Machine-learning estimates for real and hypothetical materials:

4H SiC(112̄0)/AlInP₂(100) (P4̄m2) [zincblende (110)] interface / ML-r²SCAN+rVV10 (remark: this method failed a lab check) / ideal work of separation (W_sep) 1.86 J/m2
MgPdF₆(011̄2) (R3̄)/AgAlTe₂(101) (I4̄2d) interface / ML-r²SCAN+rVV10 (remark: this method failed a lab check) / ideal work of separation (W_sep) 1.59 J/m2
Pt(100) (Fm3̄m)/Y₆WO₁₂(101̄1) (R3̄) interface / ML-r²SCAN+rVV10 (remark: this method failed a lab check) / ideal work of separation (W_sep) 1.60 J/m2
YPtSb(110) (F4̄3m)/ZnSe(100) (F4̄3m) interface, coincidence cell 2 / ML-r²SCAN+rVV10 (remark: this method failed a lab check) / ideal work of separation (W_sep) 1.19 J/m2
P-4m2 AlInAs2(112) [zincblende (110)] on P6/mmm LaZn5(11-21) / ML-r²SCAN+rVV10 (remark: this method failed a lab check) / ideal work of separation (W_sep) 1.57 J/m2
CaSnO₃(011̄2) (R3̄)/BaSnO₃(110) (Pm3̄m) interface / ML-r²SCAN+rVV10 (remark: this method failed a lab check) / ideal work of separation (W_sep) 1.55 J/m2
LiPd(101̄0) (P6̄m2)/YAg(110) (Pm3̄m) interface / ML-r²SCAN+rVV10 (remark: this method failed a lab check) / ideal work of separation (W_sep) 3.07 J/m2
LiGa(110) (Fd3̄m)/AgInS₂(101) (I4̄2d) interface / ML-r²SCAN+rVV10 (remark: this method failed a lab check) / ideal work of separation (W_sep) 1.26 J/m2